SrZnSeO (space group R3m), neutral Sr vacancy, Sr-rich; ML-r²SCAN; formation energy: 7.7 eV
orthorhombic YCoGe3 (space group Cmmm), neutral Y monovacancy, Y-rich chemical potentials; ML-r²SCAN; formation energy: 4.0 eV
monoclinic Zn4Co2BAu3O12 (space group P21/c), neutral O monovacancy, O-rich chemical potentials; ML-r2SCAN+U; formation energy: 1.9 eV
K4CuBiO (space group R3m), neutral Cu vacancy, Cu-rich; ML-r2SCAN+rVV10; formation energy: 0.3 eV
triclinic Mn13Ge2 (space group P-1), neutral Ge monovacancy, Ge-rich chemical potentials; ML-r²SCAN; formation energy: 2.0 eV
rhombohedral K4La3ScS8 (space group R-3m), neutral S monovacancy, S-rich chemical potentials; ML-r2SCAN+rVV10; formation energy: 5.1 eV
orthorhombic PtCu4Ag (space group Cmmm), neutral Cu monovacancy, Cu-rich chemical potentials; ML-r²SCAN; formation energy: 0.9 eV
triclinic Ni3Mn2Ta6O20 (space group P1), neutral O monovacancy, O-rich chemical potentials; ML-r2SCAN+U; formation energy: 5.6 eV